At the ML-DFT-r2SCAN level, the B_Ga–Ga_B double antisite in cubic GaB$_3$Sb$_4$ [P$\bar{4}$3m] (charge: 0) shows an antisite pair formation energy (nearby sites) of 0.61 eV.
According to ML-DFT-r2SCAN, the Pd$_3$Pb/Si(100) interface, with interfacial Li has a specific interfacial energy of -0.59 J m-2.